These calculated values have been blurred a little, so none is exact

## 4H-SiC, complex of one Mg atom in place of a host Si atom and Ge at a site normally held by Si at nearest-neighbour separation
approximate HSE06 results
(-1/-2) level measured from the valence band maximum: 1.38 eV

## monoclinic HfO2, C on O's site next to S on O's site
approximate HSE06 results
remark: a level of C_O–S_O may be missing
0/-2 charge-state transition energy above the VBM: 3.52 eV